Estimates, from a fitted model

# ML-estimated bandgap [eV]; ML-estimated formation enthalpy [eV/atom]
K₄La₃Mg₉H₃₁, 3.74, -0.38
Yb₀.₀₄Er₀.₉₆Bi₂ClO₄, 2.51, -2.20
Ca0.8Ni0.2Ti2H2O6, 2.89, -2.64
CaV₃CoPO₁₂, 1.86, -2.46
SrNb2V4O14, 1.41, -2.76
Ga(AlSe2)3, 2.85, -1.07
AgRbSnSe₃, 1.59, -0.66
AlAs₀.₂₇P₀.₇₃, 2.24, -0.76
Mo₄H₈N₁.₉₆P₀.₀₄O₁₃, 3.37, -1.39
CsCeBa₂S₆, 2.35, -1.89
Zn₀.₉₅Cd₀.₀₅S, 3.52, -1.04
Na2PbI2O7, 3.67, -1.00
Cs2NaGaCl6, 5.31, -2.01
AsBa7F10P3, 1.90, -3.20
GaN₀.₈₈P₀.₁₂, 2.83, -0.66
CaMg0.2Zn1.8P2, 1.69, -0.84
ZnPtSeO6 (P-31c), 2.77, -0.96
Sr3ZnSb2O9, 4.16, -2.46
Ba₂SrAl₁.₂In₀.₈O₆, 4.20, -3.00
Zn₀.₃₆Cd₀.₆₄Se, 1.99, -0.77
Gd₂I₀.₀₆Br₂.₉₄N, 3.43, -2.11
AlAs₀.₀₂Sb₀.₉₈, 1.64, -0.26
K2Y0.2La1.8Ti3O10, 3.44, -3.32
Be₀.₄Zn₀.₆O, 4.63, -2.31